Formula, Space group, Case, Functional, Remark, Result
Ca3AlIn4Ni2Ge4Pt2, P4/mmm, -, ML-r2SCAN, -, predicted energy gap 0.00 eV
Ca9Cu3Pd4Pt2, Pmma, -, ML-r2SCAN, -, shear modulus μ 24.7 GPa
Nb3Zr on amorphous SiO2, -, -, ML-r2SCAN, a learned potential made the glass; this method failed a lab check, effective work function (EWF) 3.80 eV
Cs3FeI3Br2F, Pc, "I/Br site exchange, charge: 0", ML-r2SCAN, -, site-exchange energy for two neighboring atoms 0.25 eV
Ge0.48B0.29Si0.23O1.855 glass, -, -, ML-r2SCAN with HSE06's shift, a learned potential made the glass; this method failed a lab check, predicted band gap energy by the Tauc method 5.70 eV
Rb2PtCl6(100) with a Mo3Ga(110) overlayer, -, -, ML-r2SCAN+rVV10, this method failed a lab check, ideal work of separation 1.07 J m⁻²
ordered Ba0.5Ca0.5CoF4, P-1, -, ML-r2SCAN+U, -, predicted energy gap 4.11 eV
YCu8Ge7Si8P24, Cm, -, ML-HSE06, -, predicted energy gap 0.00 eV